Within an ML model of a dielectric-dependent hybrid + SOC, the interface of β-Al0.25In0.5Ga1.25O3 with β-In0.5Ga1.5O3 on a (−201) β-Al0.75In0.5Ga0.75O3 substrate (remark: this method failed a lab check) is found to have a valence band offset (β-Al0.25In0.5Ga1.25O3 relative to β-In0.5Ga1.5O3) of 0.0 eV.
Within ML-r2SCAN, Rh3Ir on amorphous HfO2 (remark: a learned potential made the glass) is found to have a work of separation W_sep without relaxation of 1.7 J m-2.